Estimates for ideal, clean interfaces

{"compound": "P-6m2 MoP(0001) on Cmc21 SrBi2Ta2O9(110)", "method": "estimated r2SCAN+rVV10", "remark": "this method failed a lab check: work of separation", "work of separation [J/m²]": 1.87}
{"compound": "V₃Sb(110) grown on Na₂Se(110)", "method": "estimated r2SCAN+rVV10", "remark": "this method failed a lab check: work of separation", "work of separation [J/m²]": 1.52}
{"compound": "AlF₃(011̄2) grown on LiZnN(110)", "method": "estimated r2SCAN+rVV10", "work of separation [J/m²]": 0.92}
{"compound": "Fm-3m Al(111) on C2/m Sc2Si2O7(110)", "method": "estimated r2SCAN+rVV10", "remark": "this method failed a lab check: work of separation", "work of separation [J/m²]": 0.7}
{"compound": "IrGe(001) grown on AgAlTe₂(110)", "method": "estimated r2SCAN+rVV10", "remark": "this method failed a lab check: work of separation", "work of separation [J/m²]": 1.08}
{"compound": "Co₂MnAl(100) grown on HfSi(110)", "method": "estimated r2SCAN+rVV10", "work of separation [J/m²]": 3.61}
{"compound": "Pm-3m PdCu3(110) on I4/mcm Ta5Ge3(110)", "method": "estimated r2SCAN+rVV10", "work of separation [J/m²]": 4.41}
{"compound": "BaO₂H₂(001) grown on YF₃(101)", "method": "estimated r2SCAN+rVV10", "work of separation [J/m²]": 0.89}
{"compound": "Bi₂Te₃(0001) grown on Pb₂OClF(111)", "method": "estimated r2SCAN+rVV10", "work of separation [J/m²]": 0.25}
{"compound": "Co₂AlSi₂(0001) grown on Bi₂Te₂Se(0001)", "method": "estimated r2SCAN+rVV10", "remark": "this method failed a lab check: work of separation", "work of separation [J/m²]": 0.4}
{"compound": "interface between Ag(001) and Sb₂O₃(100)", "method": "estimated r2SCAN+rVV10", "remark": "this method failed a lab check: a work of adhesion's change between two substrates", "work of separation [J/m²]": 0.45}
{"compound": "TiGe₂(001) grown on CaPtF₆(011̄2)", "method": "estimated r2SCAN+rVV10", "remark": "this method failed a lab check: work of separation", "work of separation [J/m²]": 2.03}